Q: What does ML-r2SCAN with HSE06 band edges give for Nb3Ga2 deposited on c-BN(110) (remark: this method failed a lab check)?
A: The n-type SBH is 2.99 eV.

Q: What does ML-r2SCAN with HSE06 band edges give for Zr2Si deposited on 6H-SiC(0001) (remark: this method failed a lab check)?
A: The n-type SBH is 0.95 eV.

Q: What does ML-r2SCAN with HSE06 band edges give for HfSi2 on GaN(10-10) (remark: this method failed a lab check)?
A: The n-type SBH is 0.61 eV.

Q: What does ML-r2SCAN with HSE06 band edges give for Nb3Au on c-BN(110) (remark: this method failed a lab check)?
A: The n-type SBH is 3.00 eV.